All values below are estimates from a machine-learned model of what the named method would give, not calculations or measurements. Some random noise has been added.

For vanadium at an interstitial site sitting between the Au film and the Si(111) surface (remark: an idealized interface), the interfacial segregation energy (energy at the preferred interface site, taking the semiconductor interior as zero) expected from ML-r²SCAN is -1.1 eV.
The segregation energy (best interface site versus semiconductor bulk, negative values favour pile-up) that ML-r²SCAN assigns to Sn at a site normally held by Si at the buried interface of Y3Si5-covered SiGe(100) (remark: an idealized interface) is -0.3 eV.
Using ML-r²SCAN, we find that the interface segregation energy (referenced to the dopant inside the semiconductor, negative if the best interface site attracts it) for the Cr_i defect at an interface site in the Cu (fcc)/Si(111) stack (remark: an idealized interface) is about -1.6 eV.
ML-r²SCAN work of adhesion (energy per area to part the interface into relaxed surfaces, leaving the impurity where the energy is lower) for an interface holding an amount of O equivalent to 3/4 ML between CoAl(110) and Ta-terminated TaN(10-11) (tungsten carbide type) (remark: not checked against measurements): 1.6 J/m2.
ML-r²SCAN puts the impurity-modified work of separation for the Pd(001)/rutile-type RuO2(100) interface after the addition of 4.8 atoms of Zr per square nanometre (remark: not checked against measurements) at 1.61 J/m2.
The ML-r²SCAN+rVV10 data give the work of separation after relaxation for Rh(111) on rock salt-type LiF(001) with 1.2e15 atoms/cm² of Ti trapped beneath the film (remark: this method failed a lab check: a work of adhesion's change between two substrates) as 1.0 J/m2.
ML-HSE06 predicts the interstitial trapping energy (energy before capture minus energy after, neutral charge states throughout) for one Hf atom in an interstitial position attached to a monovacancy with one Te substituted in its first shell in diamond cubic Si to be 3.0 eV.
As for a vanadium dopant on a silicon site neighboring the platinum interstitial in zinc-blende SiGe (compositionally ordered alloy), the E_bind (positive if bound) for neutral defects with ML-HSE06 comes out at 2.05 eV.
ML-r²SCAN+rVV10 puts the interfacial work of separation (both surfaces relaxed, impurity retained by the one that binds it more strongly) for a layer of RuAl(110) on a substrate of Al2O3(100) (β-gallia type) with S at 10.2 atoms per nm² sandwiched between them (remark: this method failed a lab check: a work of adhesion's change between two substrates) at 0.4 J/m2.
Method: ML-HSE06; property: pair binding energy (neutral defects, isolated defects minus complex); structure: Y on Ge's site next to interstitial Ru in zinc-blende SiGe (F-43m, an ordered alloy); value: about 2.62 eV.
The value we adopt for the ML-r²SCAN segregation energy per atom (most stable interface position minus a position inside the semiconductor) of one Mg atom in place of a host Si atom located at the Si(111)/WC boundary (remark: an idealized interface) is -3.81 eV.
With ML-HSE06, the interstitial detachment energy (cost of moving the added interstitial far from the cluster, all species neutral) for the C_i defect held at the vacancy-centred BV cluster in Si is about 5.3 eV.
If you need the binding energy (positive if they attract) (between neutral defects) for Ba_Hf–Se_O in zircon-type HfSiO4, ML-HSE06 gives about 1.6 eV.
In the ML-r²SCAN+rVV10 description of rock salt-type ZrC(001) coated with Ce(111), with a sheet density of 9.0e14 N atoms per cm² at the boundary (remark: this method has passed no lab check, and failed one on pairs that react), the relaxed work of adhesion is 1.4 J/m2.
For reference, the ML-HSE06 pairing energy (positive means attraction) for neutral defects for a Li_{i}-Ag_{i} pair in diamond-cubic Ge (Fd-3m, #227) is 0.76 eV.
